Estimates for ideal, clean interfaces

formula	functional	remark	result
CaCN2(01-12) on a SrTa2O6(001) substrate	estimated r²SCAN+rVV10	-	work of interfacial separation 0.77 J/m²
P63/mmc Nb2GaC(0001) on Pm-3m Ni3Si(110)	estimated r²SCAN+rVV10	-	work of interfacial separation 5.03 J/m²
NiAl(110) coating on C-terminated Ti3AlC(001) (antiperovskite type)	estimated r²SCAN+rVV10	this method has passed no lab check, and failed one on pairs that react	work of separation (WoS) 2.88 J/m²
LaSn3(100) on a NdSe(100) substrate	estimated r²SCAN+rVV10	-	work of interfacial separation 1.24 J/m²
HfIr3(110) on a hexagonal Co(0001) substrate	estimated r²SCAN+rVV10	-	work of interfacial separation 4.42 J/m²
Ce(001) coating on WB(112) (α-MoB type)	estimated r²SCAN+rVV10	this method has passed no lab check, and failed one on pairs that react	work of separation (WoS) 3.6 J/m²
Ti9Se2(010) on a PdGe(111) substrate	estimated r²SCAN+rVV10	-	work of interfacial separation 2.34 J/m²
ThSe(100) on a Pt(111) substrate	estimated r²SCAN+rVV10	-	work of interfacial separation 3.9 J/m²
Cmcm ZrTe5(010) on R-3m Bi2Se3(0001)	estimated r²SCAN+rVV10	this method failed a lab check: work of separation	work of interfacial separation 0.2 J/m²
VRh3(100) on a Sb(0001) substrate	estimated r²SCAN+rVV10	-	work of interfacial separation 2.49 J/m²
Im-3m Mo(110) on P63/mmc LaSeF(10-10)	estimated r²SCAN+rVV10	this method failed a lab check: work of separation	work of interfacial separation 0.58 J/m²
HfB2(10-11) on a DyH2(111) substrate	estimated r²SCAN+rVV10	-	work of interfacial separation 2.28 J/m²
hexagonal NbN(10-10) on a SrMg(100) substrate	estimated r²SCAN+rVV10	-	work of interfacial separation 2.12 J/m²
NdMg2(111) on a CoSn2(110) substrate	estimated r²SCAN+rVV10	-	work of interfacial separation 2.5 J/m²
SrCl2(110) on a Sc2O3(110) substrate	estimated r²SCAN+rVV10	-	work of interfacial separation 1.15 J/m²
WSe2(0001) on a CaMg2As2(0001) substrate	estimated r²SCAN+rVV10	-	work of interfacial separation 0.39 J/m²
RhTe(10-10) on a CuGaSe2(110) substrate	estimated r²SCAN+rVV10	this method failed a lab check: work of separation	work of interfacial separation 0.75 J/m²
Cu2MgSiSe4(010) on a MgI2(01-11) substrate	estimated r²SCAN+rVV10	-	work of interfacial separation 0.27 J/m²
Fm-3m YH2(111) on Fm-3m TaC(100)	estimated r²SCAN+rVV10	-	work of interfacial separation 2.03 J/m²
TaNi3(010) on a Ni2In3(0001) substrate	estimated r²SCAN+rVV10	-	work of interfacial separation 3.38 J/m²
Li(100) on a Nb2AlC(0001) substrate	estimated r²SCAN+rVV10	-	work of interfacial separation 2.1 J/m²
PbSe(110) on a KLaS2(10-14) substrate	estimated r²SCAN+rVV10	-	work of interfacial separation 0.53 J/m²
Tl(10-10) on a FeP2(101) substrate	estimated r²SCAN+rVV10	this method failed a lab check: work of separation	work of interfacial separation 1.3 J/m²
R-3m Th3N4(0001) on P-1 CaGe2O5(100)	estimated r²SCAN+rVV10	-	work of interfacial separation 1.3 J/m²